Rough figures, taken from calculations and perturbed at random

The zirconium–aluminum complex (Zr_{Hf}–Al_{Hf}) in baddeleyite-type hafnium oxide was studied in approximate HSE06, where its binding energy (positive if they attract) (between neutral defects) equals 0.6 eV. Within approximate HSE06, the fluorine–tellurium complex (Fᵢ–Te_{Si}) in silicon-I is found to have a binding energy (positive if they attract) (between neutral defects) of 0.79 eV. Within approximate HSE06, the vacancy–gallium complex (Vac_{Si}–Ga_{Si}) in 4H-silicon carbide (remark: Ga_Si–v_Si(0) can rearrange into a lower defect; Ga_Si–v_Si can rearrange into a lower defect; v_Si can rearrange into a lower defect) is found to have a binding energy (positive if they attract) (between neutral defects) of 0.39 eV. The hydrogen–oxygen complex (Hᵢ–O_{N}) in wurtzite aluminum nitride (space group P6₃mc) was studied in approximate HSE06, where its transition level above valence band (+2/0) equals 2.61 eV. Within approximate HSE06, the gallium–aluminum complex (Ga_{Si}–Al_{Si}) in quartz (silica) (space group P3₂21) is found to have a transition level above valence band (-1/-2) of 3.59 eV.